Surrogate-model predictions

| crystal | functional | remark | work of separation [J/m²] |
|---|---|---|---|
| α-Ti3AlC2(0001) grown on double perovskite Ca3WO6(010) | surrogate r2SCAN+rVV10 | this method failed a lab check: work of separation | 2.99 |
| tetragonal TiAl(110) grown on trigonal CaZn2As2(10-11) | surrogate r2SCAN+rVV10 | this method failed a lab check: work of separation | 1.48 |
| L12 ScRh3(100) grown on FeB-type ZrGe(110) | surrogate r2SCAN+rVV10 | - | 4.19 |
| orthorhombic RuB2(110) grown on cementite-type Cr3C(011) | surrogate r2SCAN+rVV10 | - | 5.07 |
| B2 PrHg(110) grown on trigonal Ge2Sb2Te5(0001) | surrogate r2SCAN+rVV10 | this method failed a lab check: work of separation | 1.39 |
| hexagonal NiSb(10-10) grown on γ-Ni(111) | surrogate r2SCAN+rVV10 | - | 2.36 |
| cubic LaSe(100) grown on defect chalcopyrite ZnAl2Te4(100) | surrogate r2SCAN+rVV10 | this method failed a lab check: work of separation | 0.74 |
| hexagonal C(0001) grown on cubic Ir(111) | surrogate r2SCAN+rVV10 | - | 0.61 |
| hexagonal TaS2(0001) grown on tetragonal AgLaOS(001) | surrogate r2SCAN+rVV10 | this method failed a lab check: work of separation | 0.99 |
| face-centered cubic Pt(100) grown on rhombohedral BaNiF6(11-20) | surrogate r2SCAN+rVV10 | this method failed a lab check: work of separation | 1.02 |
| Im-3m W(111) on Cmcm La3TaO7(110) | surrogate r2SCAN+rVV10 | this method failed a lab check: work of separation | 2.05 |
| tetragonal Hf2Si(001) grown on cubic MgAg(100) | surrogate r2SCAN+rVV10 | - | 3.01 |
| tetragonal Mn2Au(110) grown on trigonal Mg3Sb2(01-11) | surrogate r2SCAN+rVV10 | this method failed a lab check: work of separation | 1.31 |
| Ag(001)/matlockite-type BiOCl(001) | surrogate r2SCAN+rVV10 | this method failed a lab check: a work of adhesion's change between two substrates | 0.51 |
| rhombohedral Ni3C(01-12) grown on orthorhombic Si2N2O(010) | surrogate r2SCAN+rVV10 | this method failed a lab check: work of separation | 2.62 |
| P-62m TaN(10-10) on P63/mcm Ta5N6(0001) | surrogate r2SCAN+rVV10 | - | 3.56 |